ML estimates for possibly hypothetical materials (not calculations).

Formula & Space group & Case & Theory & Remark & Result \\
\hline
non-crystalline hafnium tellurium oxide (Hf0.85Te0.15O2) & - & - & ML-r2SCAN+rVV10 & a learned potential made the glass & Young modulus 125 GPa \\
Mo & - & single tin impurity atom & ML-r2SCAN & - & heat of solution ΔH_sol from the pure element 0.58 eV \\
SrAlCOCl4 & P-1, #2 & (001) face, from the bulk band edges & ML-HSE06 & - & VBM depth below vacuum 8.13 eV \\
W(110) on Sr-ended cubic perovskite-structured SrMoO3(001) & - & - & ML-r2SCAN+rVV10 & this method failed a lab check & work of separation W_sep 1.46 J m-2 \\
non-crystalline Si-Y-Hf-Zr-O-N (cation ratio Si:Y:Hf:Zr = 52:23:15:10, N/(N+O) = 0.5) & - & - & ML-r2SCAN+rVV10 & a learned potential made the glass & Young modulus 139 GPa \\
K3Al2As3 & P21/m, #11 & Mn_Al center, in the growth limit that most favours this defect & ML-r2SCAN+rVV10 with HSE06 band edges & further charges may be stable & formation energy (EF = Eg/2) 0.01 eV \\
Ag3MnBr8 & C2/m, #12 & - & ML-r2SCAN+U+rVV10 & - & ωp 1.44 eV \\
C2/c BiO2(100) on Fm-3m MnSe(100) & - & - & ML-r2SCAN+rVV10 & this method failed a lab check & work of separation W_sep 0.87 J m-2 \\